Surrogate-model predictions

Task: estimate the estimated r²SCAN+rVV10 result for R-3m Bi(0001) on P4/mmm MnIr(112).
Answer: work per unit area to separate the interface into two free surfaces 1.96 J/m^2

Q: What does estimated r²SCAN+rVV10 give for a cementite-type Cr3C(001)/tetragonal RbAlF4(100) junction (remark: this method failed a lab check: work of separation)?
A: The work per unit area to separate the interface into two free surfaces is 1.07 J/m^2.

Task: estimate the estimated r²SCAN+rVV10 result for a film of Ba(110) on BaO(110) (remark: this method failed a lab check: a work of adhesion's change between two substrates).
Answer: reversible work per unit area to separate the interface into two free surfaces 0.87 J/m^2

Q: What does estimated r²SCAN+rVV10 give for a body-centered cubic Nb(110)/tetragonal BaSrTi2O6(110) [perovskite (100)] junction (remark: this method failed a lab check: work of separation)?
A: The work per unit area to separate the interface into two free surfaces is 3.04 J/m^2.

Q: What does estimated r²SCAN+rVV10 give for a Cu3Au-type NbIr3(100)/cubic ZnS(110) junction (remark: this method failed a lab check: work of separation)?
A: The work per unit area to separate the interface into two free surfaces is 2.34 J/m^2.

Task: estimate the estimated r²SCAN+rVV10 result for Pm-3m YbHg(100) on Cmc21 Cs2S3(010) (remark: this method failed a lab check: work of separation).
Answer: work per unit area to separate the interface into two free surfaces 1.4 J/m^2

Task: estimate the estimated r²SCAN+rVV10 result for P-3m1 PtTe2(0001) on P41212 SiO2(001) (remark: this method failed a lab check: work of separation).
Answer: work per unit area to separate the interface into two free surfaces 0.68 J/m^2

Q: What does estimated r²SCAN+rVV10 give for P-3m1 SiTe2(10-10) on C2/c NdNbO4(22-1) (remark: this method failed a lab check: work of separation)?
A: The work per unit area to separate the interface into two free surfaces is 0.53 J/m^2.